Estimated by a model fitted to DFT

rutile TiO2, nearest-neighbor pair of an extra, interstitial Ni atom and S substituting for O by ML-HSE06 => binding energy, neutral complex from neutral partners 0.26 eV
SiGe, ordered as zinc blende (the real alloy is random), Sn on the Si site paired with the Ge vacancy by ML-predicted HSE06 => binding energy of the complex formed via Sn_Si(0) + v_Ge(-1) → Sn_Si–v_Ge(-1) 1.2 eV
alpha-quartz SiO2 (P3221), K_Si-H_i pair by ML-estimated HSE06 => charge-conserving binding energy for K_Si(-2) + H_i(+1) → K_Si–H_i(-1) 4.06 eV
wurtzite GaN, nearest-neighbour configuration of a single Be interstitial and the Cl interstitial by ML-predicted HSE06 => binding energy at E_F = the conduction band's bottom 1.6 eV
β-Si3N4 (P63/m), Ge on the Si sublattice directly beside the Fe_i defect by surrogate HSE06 => pair binding energy for a Fermi level at the conduction band's bottom -0.1 eV
InGaZnO4 (P2/m), Fe at a site normally held by In with the Mn_Zn substitutional defect as its nearest neighbour, an ordered alloy by ML-HSE06 => binding energy evaluated at the valence band's top -0.34 eV
wurtzite ZnO, nearest-neighbor pair of a S_O substitution and C substituting for O by ML-HSE06 => binding energy of the +2 complex 0.9 eV
zircon, ZrSiO4, complex of an aluminum atom occupying a silicon site and a manganese atom occupying a zirconium site by ML-predicted HSE06 => reaction energy gain for Al_Si(-1) + Mn_Zr(+1) → Al_Si–Mn_Zr(0) 0.66 eV
3C-SiC, substitutional B on the C sublattice paired with P on the C site by ML-estimated HSE06 => binding energy (attraction positive) for B_C(-1) + P_C(+1) → B_C–P_C(0) 0.52 eV
zinc-blende CdTe (F-43m), complex of a silver atom occupying a cadmium site and niobium substituting for cadmium by ML-predicted HSE06 => binding energy of the 0 complex 0.3 eV
monoclinic ZrO2, W_Zr-Cl_i complex by estimated HSE06 => complex binding energy for total charge +2 0.21 eV
2H-WS2 (P63/mmc), carbon in place of one sulfur atom next to a Sr_W substitution by surrogate HSE06 => binding energy (positive if they attract) (between neutral defects) 1.29 eV
cassiterite (SnO2), Ge on Sn's site next to Nb on Sn's site by surrogate HSE06 => complex binding energy, Ge_Sn(0) + Nb_Sn(+1) → Ge_Sn–Nb_Sn(+1) 0.08 eV
A-type La2O3, N on O's site next to interstitial Cr by ML-HSE06 => binding energy at E_F = mid-gap 1.18 eV
baddeleyite-type HfO2, Li on Hf's site next to interstitial Mn by ML-HSE06 => reaction energy gain for Li_Hf(-3) + Mn_i(0) → Li_Hf–Mn_i(-3) 0.89 eV
zinc-blende GaAs, nearest-neighbor pair of a carbon interstitial and niobium in place of one gallium atom by surrogate HSE06 => energy lowering upon pairing, Nb_Ga(0) + C_i(0) → Nb_Ga–C_i(0) 0.87 eV
fluorite CeO2, Nb on Ce's site next to interstitial Co by surrogate HSE06 => binding energy in the neutral charge state 0.94 eV
hexagonal BN, Ge_B substitutional defect immediately neighbouring the Ca_B substitutional defect by ML-predicted HSE06 => binding energy (positive if they attract) (between neutral defects) 2.71 eV
wurtzite BeO, C_O-F_O complex by ML-HSE06 => binding energy (Fermi level at mid-gap) 2.01 eV
Hf0.5Zr0.5O2 in hafnia's polar orthorhombic form, with Hf and Zr in alternate (001) planes, nearest-neighbor pair of W in place of one Hf atom and Re replacing a Hf atom by ML-estimated HSE06 => energy lowering upon pairing, Re_Hf(+2) + W_Hf(+2) → Re_Hf–W_Hf(+4) -0.25 eV
cuprite Cu2O, Li_i-Mn_i complex by ML-estimated HSE06 => binding energy at E_F = the valence band's top -0.87 eV
β-Ga2O3, Co_i-Ga_i pair by estimated HSE06 => binding energy when E_F lies at the conduction band's bottom 0.18 eV
hafnon, HfSiO4, B on Si's site next to Cl on O's site by ML-estimated HSE06 => binding energy with the Fermi level at mid-gap 1.79 eV
antiferrodistortive SrTiO3, V_Ti-Cu_i pair by ML-HSE06 => association energy for v_Ti(-2) + Cu_i(+1) → v_Ti–Cu_i(-1) 2.03 eV
wurtzite AlN, gallium at an aluminum site paired with a C_i interstitial by estimated HSE06 => binding energy of the complex formed via Ga_Al(0) + C_i(+4) → Ga_Al–C_i(+4) 0.03 eV
bixbyite In2O3, Si atom occupying an In site paired with an extra, interstitial H atom by surrogate HSE06 => reaction energy gain for Si_In(+1) + H_i(+1) → Si_In–H_i(+2) 0.3 eV
zinc-blende ZnSe (F-43m), Ga on Se's site next to Ge on Zn's site by surrogate HSE06 => complex binding energy for total charge +1 1.64 eV
zinc-blende GaP (F-43m), vacancy on the Ga site beside W substituting for Ga by surrogate HSE06 => binding energy for W_Ga(+2) + v_Ga(-1) → W_Ga–v_Ga(+1) 1.1 eV
θ-Al2O3, Na_Al-Zn_Al complex by surrogate HSE06 => binding energy of the +1 complex 0.77 eV
Si-I, Pd substituting for Si beside substitutional Bi on the Si sublattice by ML-estimated HSE06 => neutral binding energy 0.82 eV
CuAu-type InGaAs2, In at an interstitial site immediately neighbouring the Co interstitial, an ordered alloy by estimated HSE06 => energy gain upon Co_i(+1) + In_i(+1) + 2 e⁻ → Co_i–In_i(0) 0.15 eV
rhombohedral LaAlO3 (R-3c), C on Al's site next to Lu on Al's site by ML-estimated HSE06 => binding energy when E_F lies at the valence band's top 0.04 eV